Estimates from a network trained on simulations for possibly hypothetical materials

Zr4Nb16SiNi6 in P-1 / ML-DFT-r2SCAN / resistivity at 300 K 148 μΩ cm
NaHgF3 in Pnma / ML-r2SCAN+U (remark: without LO-TO splitting) / highest zone-center phonon 427 cm-1
Mo/GaN(0001) / ML-r2SCAN with HSE06 band edges (remark: this method failed a lab check) / electron barrier 0.8 eV
Cd2BeO3 in Cmc21 / ML-GW (G0W0@r2SCAN) / predicted band gap 2.5 eV
Cs2AuTe2 in Immm, (110) surface / ML-r2SCAN+rVV10 / ionization potential 3.3 eV
Ba3LaO4 in I4/mmm, (001) facet / ML-DFT-r2SCAN / work function 2.6 eV
melt-quenched amorphous Ta2O5–ZrO2 (85.2 mol% Ta2O5, 14.8 mol% ZrO2) / ML-r2SCAN+rVV10 (remark: a learned potential made the glass) / density 7.4 g/cm³
Ca3C3Te in Cmcm, (001) surface / ML-r2SCAN+rVV10 / ionization potential 3.8 eV
Cs4VSe4 in P-421c / ML-r2SCAN+rVV10 / mean linear thermal expansion at 300 K 25 ppm/K
LaY2Cu6As6 in Pm / ML-DFT-r2SCAN / bulk modulus 92 GPa
Co3In/a-SiO2 interface / ML-DFT-r2SCAN (remark: a learned potential made the glass) / unrelaxed work of separation 0.2 J/m²
Ca5MgAg2 in I4/mcm / ML-DFT-r2SCAN / plasma frequency 3.2 eV
Ag(111) in contact with BaO-ended cubic perovskite-type BaZrO3(001) / ML-r2SCAN+rVV10 (remark: this method failed a lab check) / work of separation 0.6 J/m²
AgBO2 (silver metaborate) in R-3m, Ag interstitial / ML-r2SCAN with HSE06 band edges (remark: further charges may be stable) / transition level above valence band (+1/0) 2.5 eV
stack with a mixed oxide of vanadium (75%) and strontium (25%) between amorphous SiO2 and amorphous HfO2 / ML-DFT-r2SCAN (remark: a learned potential made the glass; this method failed a lab check; the HfO2 is largely crystalline) / threshold shift -0.47 V
melt-quenched amorphous In2O3–MgO–GeO2 (42.9 mol% In2O3, 34.3 mol% MgO, 22.9 mol% GeO2) / ML-DFT-r2SCAN (remark: a learned potential made the glass) / static dielectric constant 14
Cs2MnS2 in Ibam / ML-r2SCAN+rVV10 / electron effective mass 0.5 m_e
cubic PtAl(100)/cubic CaS(100) contact / ML-r2SCAN+rVV10 with HSE06 band edges (remark: this method failed a lab check) / electron barrier 1.2 eV
HfZrTa2ZnMoW in P4mm / ML-DFT-r2SCAN / bulk modulus 169 GPa
MgP2 in I4122 / ML-DFT-HSE06 / predicted band gap 1.9 eV
Co(0001) on HfGeO4(112) (scheelite structure) / ML-r2SCAN+rVV10 with HSE06 band edges / electron barrier 2.8 eV
Mg8Zn7RuRh8Al8 in F-43m, (110) facet / ML-DFT-r2SCAN / adsorption energy of O by r2SCAN -1.4 eV
melt-quenched amorphous Ti36Ge34Se30 (at.%) / ML-r2SCAN+rVV10 (remark: a learned potential made the glass) / Young's modulus 72 GPa
Pm-3m PrCd(111) on R-3m RbErS2(10-11), fit 2 / ML-r2SCAN+rVV10 (remark: this method failed a lab check) / work of separation 0.8 J/m²
SrO3 in Aea2 / ML-r2SCANh / static dielectric constant 9
CaAu3Sn in P4/nmm / ML-DFT-r2SCAN / bulk modulus 76 GPa
palladium containing dissolved tin at 650 kelvin / ML-DFT-r2SCAN / free energy of segregation to grain boundaries -0.2 eV
GeSi2As3 in C2/m, Sn on the As site / ML-DD-RSH-CAM (remark: further charges may be stable) / transition level above valence band (0/-1) 0.2 eV
In0.5625Al0.4375P/AlAs heterojunction on a (001) GaAs substrate / ML-HSE06 with spin–orbit coupling (remark: this method failed a lab check) / electron barrier from the first layer into the second -0.1 eV
TlCdScBr6 in C2 / ML-r2SCAN+U+rVV10 / hole mass 1.3 m_e
CaLaRu2Ge4 in Amm2, neutral vacant La site, La-rich growth conditions / ML-DFT-r2SCAN / formation energy 4.7 eV
BiTaO4 (bismuth tantalate) in C2/c / ML-DFT-r2SCAN / formation energy -2.4 eV/atom